Rough figures, taken from calculations and perturbed at random.

The approximate hybrid DFT (HSE06) data give the association energy (> 0 is attractive) for neutral pair from neutral constituents for Cl replacing Te next to Na replacing Cd in zinc-blende cadmium telluride (F4̄3m) as about 2.01 eV.
Entry for Mg on Sc's site next to interstitial H in cubic Sc2O3 (Ia-3): approximate hybrid DFT (HSE06) association energy (> 0 is attractive) for neutral pair from neutral constituents = 4.95 eV.
Approximate r2SCAN+rVV10 with HSE06 band edges predicts the CBO (CuAlS₂ relative to Y₂O₃) for a film of CuAlS₂(110) (I4̄2d) on Y₂O₃(110) (Ia3̄) to be about 0.30 eV.
In this work, the association energy (> 0 is attractive) for (B_Mg–Na_Mg)⁻ from B_Mg⁰ + Na_Mg⁻ for B replacing Mg next to Na replacing Mg in rock-salt magnesia at the approximate DFT (r2SCAN) level is -0.1 eV.
With the approximate r2SCAN+rVV10 with HSE06 band edges functional, the VBO (AgAlTe₂ relative to ZrO₂) for a film of AgAlTe₂(110) (I4̄2d) on ZrO₂(110) (Pca2₁) works out to about 3.51 eV.
